Calculated results with some random noise added

diamond-cubic Ge, H interstitial as a nearest neighbour of a single Sn atom replacing Ge by approximate HSE06 => neutral-state association energy 0.48 eV